Estimates, from a fitted model

# ML-estimated band gap [eV]; ML-estimated dielectric constant
Rb2CoHg2Cl8 3.09 7.5
Zn2Ge0.92Se0.08O4 (R-3) 4.62 7.6
cesium tetrathioarsenate (Cs3AsS4) 3.04 7.4
Mg0.46Cd0.54Se 2.78 8
CH6NSiCl3 5.86 3.9
InGa2P3 2.13 12
Ba3P10S13 2.80 10
Mg1.07Ga1.89Fe0.05O4 4.55 9
In2B(VO4)3 (P6_3/m) 2.96 8
Ca0.8Mg0.2Mn2As2 1.13 15
Al0.29Cd0.55Sb0.45Te0.71 1.07 16
GaN0.97Sb0.03 (P6_3mc) 2.52 10
Ag2.0079Li0.0621Zn1.06Ge0.86Si0.1S4 2.60 9
Hf0.9C0.1O2 5.61 19
Eu3NbO7 (P-1) 3.26 25
Na3Si0.7Ge0.3Te3 (P21/c) 2.03 10
KY2TlS7 2.16 13
AgSn0.91Bi0.09Se2 0.68 37
Cs2AgBiBr1.32I4.68 1.99 13
EuCu2Ge0.1Si0.9S4 2.41 10
NdGa3B3.92La0.08O12 (R32) 5.91 12
SnI3.2P0.8 2.01 17
CoSm2O4 2.87 23
AgDySe2 1.76 16
BaAg2SiS4 2.40 11
Li0.5Zn0.5Ge1.7Ga0.3N3 3.39 10
Sc2Ge2Se2O13 4.61 13
Ba4MgCd4Sb6 0.45 21
CeTl2As2S7 1.85 16
Sr0.96Hg0.04Te 3.37 11
KSbS2O7 4.64 12
Ga2Mn0.6Se4Zn0.4 2.45 10